Li4Au4Se4S3O (Pmc21, no. 26) was studied in ML-r²SCAN, where its shear modulus equals 12 GPa.